OsN/Al2O3; ML-r²SCAN (remark: a learned potential made the glass); work of separation W_sep without relaxation: 1.56 J m-2
V3Ir/SiO2; ML-r²SCAN (remark: a learned potential made the glass); work of separation W_sep without relaxation: 1.99 J m-2
LaSr/ZrO2; ML-r²SCAN (remark: a learned potential made the glass); work of separation W_sep without relaxation: 3.36 J m-2
HfPt/SiO2; ML-r²SCAN (remark: a learned potential made the glass); work of separation W_sep without relaxation: 2.16 J m-2